Output of a DFT surrogate

Task: estimate the ML-r²SCAN result for Ba2IrO4 in P-3c1.
Answer: Im ε_inter at ħω = 2 eV 0.611

Q: What does ML-r²SCAN give for La2Pd4Al3Ge in P-4m2?
A: The Im ε_inter at ħω = 2 eV is 12.7.

Q: What does ML-r²SCAN give for TiNb12Mg3 in Pmmm?
A: The Im ε_inter at ħω = 2 eV is 23.9.

Task: estimate the ML-r²SCAN result for Y2PdP in Amm2.
Answer: Im ε_inter at ħω = 2 eV 14.3

Task: estimate the ML-r²SCAN result for Ti2GaGe3 in C222.
Answer: Im ε_inter at ħω = 2 eV 22.7

Task: estimate the ML-r²SCAN result for BaY6In in P4/mmm.
Answer: Im ε_inter at ħω = 2 eV 14.6

Task: estimate the ML-r²SCAN result for RaMo6Se8 in R-3.
Answer: Im ε_inter at ħω = 2 eV 7.3

Task: estimate the ML-r²SCAN result for Ta3AsS3 in P63/m.
Answer: Im ε_inter at ħω = 2 eV 11.9

Task: estimate the ML-r²SCAN result for Ni6InAs in P4/mmm.
Answer: Im ε_inter at ħω = 2 eV 20.5

Task: estimate the ML-r2SCAN+rVV10 result for Sc6SiS5 in C2/m.
Answer: Im ε_inter at ħω = 2 eV 4.23

Q: What does ML-r²SCAN give for Ba6Au5Sb in Immm?
A: The Im ε_inter at ħω = 2 eV is 9.8.

Q: What does ML-r²SCAN give for Zr5Pd3B in P6_3/mcm?
A: The Im ε_inter at ħω = 2 eV is 20.0.

Task: estimate the ML-r²SCAN result for ScPt3Al9 in R32.
Answer: Im ε_inter at ħω = 2 eV 18.6

Q: What does ML-r²SCAN give for BaIr2PdGa4 in R-3m?
A: The Im ε_inter at ħω = 2 eV is 14.5.

Task: estimate the ML-r²SCAN result for Ba4SrMn3O12 in C2/m.
Answer: Im ε_inter at ħω = 2 eV 0.88

Task: estimate the ML-r²SCAN result for TbTaMn4W in P4/mmm.
Answer: Im ε_inter at ħω = 2 eV 25.0

Q: What does ML-r2SCAN+rVV10 give for Sr9HfSc6Ti2Bi18 in P2/m?
A: The Im ε_inter at ħω = 2 eV is 14.2.

Task: estimate the ML-r²SCAN result for IrPt5Sc in P4/mmm.
Answer: Im ε_inter at ħω = 2 eV 28.8

Task: estimate the ML-r2SCAN+rVV10 result for Ca6Tm6Hg3Pt4 in P-1.
Answer: Im ε_inter at ħω = 2 eV 13.7

Q: What does ML-r2SCAN+rVV10 give for Cs6Sc12Sb6Te4Se3 in Cm?
A: The Im ε_inter at ħω = 2 eV is 3.76.

Task: estimate the ML-r²SCAN result for NiPt2Co3 in P4/mmm.
Answer: Im ε_inter at ħω = 2 eV 24.3

Q: What does ML-r²SCAN give for Tb2Au3Al5 in Ibam?
A: The Im ε_inter at ħω = 2 eV is 15.1.

Q: What does ML-r²SCAN give for IrRuN2 in Cmcm?
A: The Im ε_inter at ħω = 2 eV is 18.1.

Q: What does ML-r²SCAN give for LaTiGe2 in Pnma?
A: The Im ε_inter at ħω = 2 eV is 17.2.